Estimated by a model fitted to DFT

| crystal | theory | remark | work of separation [J/m²] |
|---|---|---|---|
| CuTe (001)/MnF₂ (100) | ML-r²SCAN+rVV10 | this method failed a lab check: work of separation | 0.2 |
| LaPd₃ (110)/Cu (111) | ML-r²SCAN+rVV10 | - | 3 |
| Fm-3m Co2MnSi(110) on P63/mmc InGaO3(11-20) | ML-r²SCAN+rVV10 | this method failed a lab check: work of separation | 1.8 |
| P6/mmm ThNi2(10-10) on P6/mmm LaZn5(0001) | ML-r²SCAN+rVV10 | - | 3.7 |
| Cu₆Sn₅ (110)/MoP (0001) | ML-r²SCAN+rVV10 | - | 3.5 |
| NbC (100)/RhSi (110) | ML-r²SCAN+rVV10 | - | 2.4 |
| Co₂MnGa (100)/Al (100) | ML-r²SCAN+rVV10 | - | 5 |
| FeAl₆ (100)/tetragonal PbTiO₃ (100) | ML-r²SCAN+rVV10 | this method failed a lab check: work of separation | 1.6 |
| Fm-3m TbAs(100) on Fd-3m Ge(110) | ML-r²SCAN+rVV10 | this method failed a lab check: work of separation | 1.1 |
| TaAs₂ (201̄)/SrCl₂ (110) | ML-r²SCAN+rVV10 | this method failed a lab check: work of separation | 0.5 |
| NbIr (101)/Ho₂O₂Se (011̄1) | ML-r²SCAN+rVV10 | this method failed a lab check: work of separation | 1.8 |
| TiB₂ (101̄1)/InGaAs₂ (112) [zincblende (110)] | ML-r²SCAN+rVV10 | this method failed a lab check: work of separation | 1.7 |
| MoP (101̄0)/Co₂MnSi (110) | ML-r²SCAN+rVV10 | - | 3.2 |
| Pt₂Ge (101̄1)/Ti₅Si₄ (101) | ML-r²SCAN+rVV10 | - | 4.2 |
| P6/mmm SrPd5(10-10) on Fm-3m K2O(111) | ML-r²SCAN+rVV10 | this method failed a lab check: work of separation | 1 |
| BaAl₂O₄ (0001)/Zn₂SnO₄ (001) [spinel (100)] | ML-r²SCAN+rVV10 | - | 2.2 |
| Ir (111)/Mg-terminated KMgF₃ (001) stack | ML-r²SCAN+rVV10 | this method failed a lab check: a work of adhesion's change between two substrates | 0.6 |
| NdZn (111)/V₃S (101) | ML-r²SCAN+rVV10 | - | 2.9 |
| ScB₁₂ (110)/c-BN (110) | ML-r²SCAN+rVV10 | this method failed a lab check: work of separation | 2.1 |
| ScB₂ (101̄1)/Cu₃VS₄ (110) | ML-r²SCAN+rVV10 | this method failed a lab check: work of separation | 1.9 |
| Im-3m Mo(110) on Fm-3m LiCl(100) | ML-r²SCAN+rVV10 | this method failed a lab check: work of separation | 0.5 |
| Mg (0001)/YTaO₄ (1̄11) stack | ML-r²SCAN+rVV10 | this method failed a lab check: a work of adhesion's change between two substrates | 0.7 |
| Pt (001)/TiSi (110) stack | ML-r²SCAN+rVV10 | this method has passed no lab check, and failed one on pairs that react | 4.7 |
| Pt₂Ge (101̄0)/TiS₂ (0001) | ML-r²SCAN+rVV10 | this method failed a lab check: work of separation | 1 |